Surrogate-model predictions

Q: What does ML-estimated r2SCAN+rVV10 give for the orthorhombic IrSi(011)/hexagonal Co(0001) interface?
A: The W_sep is 3.6 J/m².

Q: What does ML-estimated r2SCAN+rVV10 give for the hexagonal SrAg₅(11-21)/orthorhombic HfSi(210) interface?
A: The W_sep is 1.9 J/m².

Task: estimate the ML-estimated r2SCAN+rVV10 result for Pm-3n Nb3Pt(110) on Pm-3m SrTl(110).
Answer: W_sep 2.5 J/m²

Task: estimate the ML-estimated r2SCAN+rVV10 result for the orthorhombic Ni₂Ge(101)/bct Pa(110) interface.
Answer: W_sep 4 J/m²

Task: estimate the ML-estimated r2SCAN+rVV10 result for the cubic Nb₃Pt(111)/orthorhombic BaPdS₂(110) interface (remark: this method failed a lab check: work of separation).
Answer: W_sep 2.6 J/m²

Q: What does ML-estimated r2SCAN+rVV10 give for the pyrite-type PdAs₂(100)/cubic CdSe(100) interface (remark: this method failed a lab check: work of separation)?
A: The W_sep is 0.8 J/m².

Q: What does ML-estimated r2SCAN+rVV10 give for the orthorhombic InGaN₂(100) [wurtzite (11-20)]/hexagonal ZnO(11-20) interface?
A: The W_sep is 3.4 J/m².

Q: What does ML-estimated r2SCAN+rVV10 give for the hexagonal LiPd(0001)/hexagonal Be(0001) interface?
A: The W_sep is 3.3 J/m².